Read every value below as a machine-learned estimate of what the stated method would give, not as a calculation or measurement. Some random noise has been added.

What does ML-hybrid DFT (HSE06) give for the binding energy E$_{b}$ for neutral pair from neutral constituents (isolated defects minus complex) of the titanium-cobalt pair ($\mathrm{Ti_{i}}$–$\mathrm{Co_{i}}$) in fluorite CeO$_{2}$? about 0.9 eV.
Using ML-r²SCAN+rVV10, we find that the relaxed film-substrate work of separation for rock salt-type VN(110) coated with Cu(001), with Zr impurities at 1.1e15 cm⁻² at the boundary (remark: this method has passed no lab check, and failed one on pairs that react) is 4.1 J/m².
Here the pair binding energy for neutral pair from neutral constituents (> 0 is attractive) for Ba at the Al position next to an interstitial Li atom in corundum (Al2O3) is given by ML-hybrid DFT (HSE06) as 6.5 eV.
Density functional theory with ML-hybrid DFT (HSE06) puts the binding energy (positive if they attract) (between neutral defects) for the ruthenium-bromine pair (Ru_i–Br_O) in rutile germanium dioxide (#136) at about -0.46 eV.
The value we adopt for the ML-hybrid DFT (HSE06) overall cluster binding energy (all species neutral, positive when more stable than the fully separated parts) of the vacancy-dopant cluster AlZn3V in diamond-cubic Ge (Fd-3m, cubic) is 3.12 eV.
